Task: estimate the ML-r2SCAN result for the (010) surface plane of orthorhombic Zn$_3$P$_2$O$_8$ (space group Cmce) (from the bulk band edges).
Answer: E$_{vac}$ − E$_{VBM}$ 7.8 eV

Q: What does ML-HSE06 give for the (102) surface plane of monoclinic C$_{14}$H$_{14}$Cl$_2$Co$_4$Pb (space group P2/c) (from the bulk band edges)?
A: The E$_{vac}$ − E$_{VBM}$ is 5.4 eV.

Task: estimate the ML-r2SCAN result for the (0001) surface of BaHfWO6 (space group P312) (from the bulk band edges).
Answer: E$_{vac}$ − E$_{VBM}$ 4.7 eV

Q: What does ML-r2SCAN give for the (311) surface plane of cubic Sr$_2$CaMoO$_6$ (space group Fm-3m) (from the bulk band edges)?
A: The E$_{vac}$ − E$_{VBM}$ is 5.4 eV.